formula & space group & theory & remark & result \\
\hline
Si0.15625Ge0.84375/Si0.03125Ge0.96875 on Si0.75Ge0.25(001) & - & ML-HSE06+SOC & this method failed a lab check & electron barrier from the first layer into the second 0.05 eV \\
orthorhombic GdPt & Cmcm, No. 63 & ML-DFT (r2SCAN) & - & bulk modulus 108 GPa \\